Surrogate-model predictions

compound & system & functional & migration barrier [eV] \\
\hline
zinc-blende ZnSe & Zn-vacancy-assisted migration of Zn-site Sc, q = -1 & surrogate r2SCAN & 1.5 \\
polar orthorhombic hafnium oxide & interstitial Fe diffusion, q = +3 & surrogate r2SCAN & 3.01 \\
C54 titanium disilicide & Ti-vacancy-assisted migration of Ti-site Lu & surrogate r2SCAN & 4.22 \\
orthorhombic yttrium fluoride & interstitial Co diffusion, q = +1 & ML-estimated r2SCAN & 1.35 \\